Within ML-r²SCAN with HSE06's shift, amorphous Hf70Si24La6 oxide (remark: a learned potential made the glass; this method failed a lab check) is found to have a predicted optical band gap (Tauc) of 5.73 eV. non-crystalline In–Ge–Sb–Te (53 at.% In, 9 at.% Ge, 12 at.% Sb and 26 at.% Te) was studied in ML-r²SCAN with HSE06's shift (remark: a learned potential made the glass; this method failed a lab check), where its predicted optical band gap (Tauc) equals 0.27 eV. non-crystalline Si-Y-O-N (cation ratio Si:Y = 89:11, N/(N+O) = 0.06) was studied in ML-r²SCAN with HSE06's shift (remark: a learned potential made the glass; this method failed a lab check), where its predicted optical band gap (Tauc) equals 6.18 eV. Within ML-r²SCAN with HSE06's shift, amorphous Si63Hf17Sr11Al9 oxynitride with 20% N (remark: a learned potential made the glass; this method failed a lab check) is found to have a predicted optical band gap (Tauc) of 4.98 eV. Within ML-r²SCAN with HSE06's shift, non-crystalline Ta-Nb-O-N (cation ratio Ta:Nb = 78:22, N/(N+O) = 0.5) (remark: a learned potential made the glass; this method failed a lab check) is found to have a predicted optical band gap (Tauc) of 3.09 eV. Within ML-r²SCAN with HSE06's shift, amorphous Al75Y22Si3 oxynitride with 35% N (remark: a learned potential made the glass; this method failed a lab check) is found to have a predicted optical band gap (Tauc) of 4.42 eV. Within ML-r²SCAN with HSE06's shift, non-crystalline Si0.32Zr0.3Pb0.27Al0.11Ox (remark: a learned potential made the glass; this method failed a lab check) is found to have a predicted optical band gap (Tauc) of 4.33 eV. amorphous Si65Cu35 oxynitride with 38% N was studied in ML-r²SCAN with HSE06's shift (remark: a learned potential made the glass; this method failed a lab check), where its predicted optical band gap (Tauc) equals 3.92 eV. non-crystalline TaAlTiOx (Ta:Al:Ti = 80:16:4) was studied in ML-r²SCAN with HSE06's shift (remark: a learned potential made the glass; this method failed a lab check), where its predicted optical band gap (Tauc) equals 4.66 eV. amorphous Ge19In5Te76 was studied in ML-r²SCAN with HSE06's shift (remark: a learned potential made the glass; this method failed a lab check), where its predicted optical band gap (Tauc) equals 0.61 eV. Within ML-r²SCAN with HSE06's shift, non-crystalline Si-In-B-La-O-N (cation ratio Si:In:B:La = 54:27:12:7, N/(N+O) = 0.41) (remark: a learned potential made the glass; this method failed a lab check) is found to have a predicted optical band gap (Tauc) of 3.81 eV. Within ML-r²SCAN with HSE06's shift, non-crystalline Si-La-B-O-N (cation ratio Si:La:B = 75:13:12, N/(N+O) = 0.55) (remark: a learned potential made the glass; this method failed a lab check) is found to have a predicted optical band gap (Tauc) of 4.76 eV. non-crystalline Al0.38Ti0.37Sr0.25Ox was studied in ML-r²SCAN with HSE06's shift (remark: a learned potential made the glass; this method failed a lab check), where its predicted optical band gap (Tauc) equals 4.63 eV. Within ML-r²SCAN with HSE06's shift, non-crystalline Hf0.52Nb0.28Al0.2Ox (remark: a learned potential made the glass; this method failed a lab check) is found to have a predicted optical band gap (Tauc) of 4.38 eV. non-crystalline Ge–Si–S (57 at.% Ge, 34 at.% Si and 9 at.% S) was studied in ML-r²SCAN with HSE06's shift (remark: a learned potential made the glass; this method failed a lab check), where its predicted optical band gap (Tauc) equals 0.80 eV. Within ML-r²SCAN with HSE06's shift, amorphous Hf52Al35La13 oxide (remark: a learned potential made the glass; this method failed a lab check) is found to have a predicted optical band gap (Tauc) of 5.71 eV. Within ML-r²SCAN with HSE06's shift, non-crystalline boron indium oxide (In/(B+In) = 0.5) (remark: a learned potential made the glass; this method failed a lab check) is found to have a predicted optical band gap (Tauc) of 3.54 eV. non-crystalline Hf0.61La0.3Si0.09Ox was studied in ML-r²SCAN with HSE06's shift (remark: a learned potential made the glass; this method failed a lab check), where its predicted optical band gap (Tauc) equals 5.59 eV. Within ML-r²SCAN with HSE06's shift, non-crystalline Ge–Si–Sb–Te (30 at.% Ge, 6 at.% Si, 13 at.% Sb and 51 at.% Te) (remark: a learned potential made the glass; this method failed a lab check) is found to have a predicted optical band gap (Tauc) of 0.55 eV. non-crystalline Ge–Te–Se (8 at.% Ge, 79 at.% Te and 13 at.% Se) was studied in ML-r²SCAN with HSE06's shift (remark: a learned potential made the glass; this method failed a lab check), where its predicted optical band gap (Tauc) equals 0.60 eV. amorphous Si78Mg22 oxide was studied in ML-r²SCAN with HSE06's shift (remark: a learned potential made the glass; this method failed a lab check), where its predicted optical band gap (Tauc) equals 6.58 eV. Within ML-r²SCAN with HSE06's shift, non-crystalline Hf-Ta-Mg-O-N (cation ratio Hf:Ta:Mg = 71:15:14, N/(N+O) = 0.43) (remark: a learned potential made the glass; this method failed a lab check) is found to have a predicted optical band gap (Tauc) of 3.35 eV. Within ML-r²SCAN with HSE06's shift, non-crystalline Sb–Te–Se (37 at.% Sb, 36 at.% Te and 27 at.% Se) (remark: a learned potential made the glass; this method failed a lab check) is found to have a predicted optical band gap (Tauc) of 0.87 eV. Within ML-r²SCAN with HSE06's shift, non-crystalline Hf-Al-O-N (cation ratio Hf:Al = 70:30, N/(N+O) = 0.41) (remark: a learned potential made the glass; this method failed a lab check) is found to have a predicted optical band gap (Tauc) of 3.61 eV. non-crystalline Ge–Sb–Te–Se (22 at.% Ge, 44 at.% Sb, 14 at.% Te and 20 at.% Se) was studied in ML-r²SCAN with HSE06's shift (remark: a learned potential made the glass; this method failed a lab check), where its predicted optical band gap (Tauc) equals 0.37 eV. Within ML-r²SCAN with HSE06's shift, non-crystalline B0.5Si0.43Ge0.07Ox (remark: a learned potential made the glass; this method failed a lab check) is found to have a predicted optical band gap (Tauc) of 7.01 eV. Within ML-r²SCAN with HSE06's shift, amorphous Si46K27Al24Sr3 oxide (remark: a learned potential made the glass; this method failed a lab check) is found to have a predicted optical band gap (Tauc) of 6.03 eV. non-crystalline SiWNaOx (Si:W:Na = 76:15:9) was studied in ML-r²SCAN with HSE06's shift (remark: a learned potential made the glass; this method failed a lab check), where its predicted optical band gap (Tauc) equals 4.79 eV. Within ML-r²SCAN with HSE06's shift, amorphous Si60B26Li9Al5 oxide (remark: a learned potential made the glass; this method failed a lab check) is found to have a predicted optical band gap (Tauc) of 7.69 eV. Within ML-r²SCAN with HSE06's shift, non-crystalline La0.53B0.21Al0.15Ti0.11Ox (remark: a learned potential made the glass; this method failed a lab check) is found to have a predicted optical band gap (Tauc) of 4.80 eV. Within ML-r²SCAN with HSE06's shift, non-crystalline Sn–Al–Ge–S (8 at.% Sn, 6 at.% Al, 56 at.% Ge and 30 at.% S) (remark: a learned potential made the glass; this method failed a lab check) is found to have a predicted optical band gap (Tauc) of 0.66 eV. amorphous Ta57In43 oxide was studied in ML-r²SCAN with HSE06's shift (remark: a learned potential made the glass; this method failed a lab check), where its predicted optical band gap (Tauc) equals 4.34 eV.